# Surrogate-model predictions (not calculations)

When ScV2Au3 [C2/m] is calculated with ML-r²SCAN, the spin polarization of the current is -2 %.
We ran ML-r²SCAN+rVV10 on PTi$_{5}$Se$_{10}$ [P$\bar{3}$m1] and found that its rms band velocity at the Fermi level is 3.13 ×10⁵ m/s.